Within ML-r2SCAN, a LaS/BeTe(001) Schottky contact is found to have an interface energy of -0.2 J/m².
PtGa2 on InGaP2(110) was studied in ML-r2SCAN, where its interface energy equals 0.8 J/m².
a Ru2Si/InAlAs2(001) Schottky contact was studied in ML-r2SCAN, where its interface energy equals 1.1 J/m².
a Pd2B/GaN(10-10) Schottky contact was studied in ML-r2SCAN, where its interface energy equals 1.2 J/m².
Mo2S3 on AlP(110) was studied in ML-r2SCAN, where its interface energy equals 0.8 J/m².
a LaPt5/diamond(111) Schottky contact was studied in ML-r2SCAN, where its interface energy equals 3.7 J/m².
Within ML-r2SCAN, a MoIr3/BP(110) Schottky contact is found to have an interface energy of 1.9 J/m².
a VRh/diamond(110) Schottky contact was studied in ML-r2SCAN, where its interface energy equals 3.4 J/m².
Within ML-r2SCAN, Zr2Ni on GaAs(110) is found to have an interface energy of -0.4 J/m².
Within ML-r2SCAN, an YGa2/GaAs(110) Schottky contact is found to have an interface energy of 0.4 J/m².
a ZrGe/CdS(000-1) Schottky contact was studied in ML-r2SCAN, where its interface energy equals -0.6 J/m².
Within ML-r2SCAN, an ErSi/InAs(110) Schottky contact is found to have an interface energy of -0.3 J/m².
TiN on GaN(000-1) was studied in ML-r2SCAN, where its interface energy equals 1.1 J/m².
Within ML-r2SCAN, a Ca/β-Ga2O3(-201) Schottky contact is found to have an interface energy of -6.4 J/m².
a LaSn3/6H-SiC(000-1) Schottky contact was studied in ML-r2SCAN, where its interface energy equals 1.5 J/m².
a BaSi6/AlGaSb2(110) Schottky contact was studied in ML-r2SCAN, where its interface energy equals -0.3 J/m².
Within ML-r2SCAN, a Co/GaN(000-1) Schottky contact is found to have an interface energy of 2.7 J/m².
ScRh on BeTe(110) was studied in ML-r2SCAN, where its interface energy equals 0.4 J/m².
Sn4As3 on Si(111) was studied in ML-r2SCAN, where its interface energy equals 0.5 J/m².
a Rh2Si/diamond(001) Schottky contact was studied in ML-r2SCAN, where its interface energy equals 4.3 J/m².
Within ML-r2SCAN, a TaB2/InGaAs2(001) Schottky contact is found to have an interface energy of 1.3 J/m².
Within ML-r2SCAN, an OsO2/Si(001) Schottky contact, with Ba segregation is found to have an interface energy of -3.3 J/m².
a TaRh3/CdSe(0001) Schottky contact was studied in ML-r2SCAN, where its interface energy equals 1.1 J/m².
Within ML-r2SCAN, a Zr3Au/Si(110) Schottky contact, with Sb segregation is found to have an interface energy of -0.2 J/m².
Within ML-r2SCAN, a Ti3Pt5/AlGaAs2(001) Schottky contact is found to have an interface energy of 0.9 J/m².
Within ML-r2SCAN, a Zr2Rh/Ga2AsP(110) Schottky contact is found to have an interface energy of -0.4 J/m².
Within ML-r2SCAN, an IrO2/AlP(110) Schottky contact is found to have an interface energy of -5.0 J/m².
ZrGe on AlP(110) was studied in ML-r2SCAN, where its interface energy equals 0.6 J/m².
Pd3B on ZnO(10-10) was studied in ML-r2SCAN, where its interface energy equals 1.1 J/m².
TiSi on InGaAs2(110) was studied in ML-r2SCAN, where its interface energy equals 0.9 J/m².
an IrSi/3C-SiC(001) Schottky contact was studied in ML-r2SCAN, where its interface energy equals 1.5 J/m².
Within ML-r2SCAN, Lu5Si3 on CdSe(000-1) is found to have an interface energy of -1.4 J/m².